At the ML-DFT-r2SCAN level, a neutral O vacancy in Sr2GaRu2VO10 in P1 (O-rich) shows a ΔE_f of 2.88 eV.
According to ML-DFT-r2SCAN, a neutral Pt monovacancy in A15 PtTi3 (Pt-rich conditions) has a ΔE_f of 5.56 eV.
At the ML-DFT-r2SCAN level, a neutral N monovacancy in ZrSrN2 in R-3m (N-rich conditions) shows a ΔE_f of 2.59 eV.
According to ML-DFT-r2SCAN, a neutral N vacancy in ScFeN in R-3m (N-rich) has a ΔE_f of 3.51 eV.
According to ML-r²SCAN+rVV10, a neutral O vacancy in C14H13N5OZn in P-1 (O-rich) has a ΔE_f of 3.38 eV.
According to ML-DFT-r2SCAN, a neutral Ag monovacancy in CdPtAg in Pnma (Ag-rich conditions) has a ΔE_f of 0.75 eV.
At the ML-DFT-r2SCAN level, a neutral Ni monovacancy in IrNiCaSi2 in I-4m2 (Ni-rich conditions) shows a ΔE_f of 1.60 eV.
According to ML-r²SCAN+rVV10, a neutral Se monovacancy in Cu7Te4Se2 in P1 (Se-rich conditions) has a ΔE_f of 1.87 eV.
According to ML-DFT-r2SCAN, a neutral O monovacancy in SnO2 in P42/mnm (O-rich conditions) has a ΔE_f of 4.49 eV.
At the ML-DFT-r2SCAN level, a neutral Ge monovacancy in Pd2LuGe2 in I4/mmm (Ge-rich conditions) shows a ΔE_f of 1.62 eV.
According to ML-DFT-r2SCAN, a neutral Ir vacancy in Ti5Ir6Ga in Immm (Ir-rich) has a ΔE_f of 2.14 eV.
At the ML-DFT-r2SCAN level, a neutral Sn monovacancy in SnNi12Sc3 in P4/mmm (Sn-rich conditions) shows a ΔE_f of 2.68 eV.
According to ML-DFT-r2SCAN, a neutral Mn monovacancy in MnPtHf in Pnma (Mn-rich conditions) has a ΔE_f of 1.52 eV.
According to ML-DFT-r2SCAN, a neutral O vacancy in Ba5Ag2AuO in Amm2 (O-rich) has a ΔE_f of 5.44 eV.
At the ML-DFT-r2SCAN level, a neutral Au vacancy in Au3Bi2Sb in Cmcm (Au-rich) shows a ΔE_f of 0.35 eV.
At the ML-DFT-r2SCAN level, a neutral S monovacancy in MgLa2GeS6 in P21/c (S-rich conditions) shows a ΔE_f of 1.94 eV.